Estimates for ideal, clean interfaces

At the ML-predicted r2SCAN+rVV10 level, CaCd2Sb2(10-11) with a VTc(111) overlayer (remark: this method failed a lab check: work of separation) shows a work of separation of 2.27 J/m².